ML estimates

According to ML-HSE06, the (100) surface of C6H6Cl2FeBr2S2 [C2/c] (from the bulk band edges) has an EA of 2.43 eV.
At the ML-r²SCAN shifted to the HSE06 gap level, K<sub>2</sub>NaC<sub>6</sub>N<sub>9</sub> [P6<sub>3</sub>/m] shows a refractive index along the c axis at 589 nm of 1.62.
According to ML-r²SCAN+rVV10 shifted to the HSE06 gap, C<sub>17</sub>H<sub>15</sub>NO<sub>3</sub> [P-1] has a real part of the complex refractive index at 589 nm of 1.91.
At the ML-r²SCAN+rVV10 level, Cs2NiP2Se6 [P21/c] shows a density of states effective mass of holes of 4.2 mₑ.